Values estimated by a neural network for materials that may not exist:

When HfPd9Al2 (P4/mmm) is calculated with ML-r²SCAN, the volume-specific absorption cross-section σ_abs/V of a small sphere in H₂O (400–700 nm) is 11.1 μm²/μm³.
We ran ML-r2SCAN+rVV10 on CdBi12SbAs (I-4m2) and found that its volume-specific absorption cross-section σ_abs/V of a small sphere in H₂O (400–700 nm) is 9.1 μm²/μm³.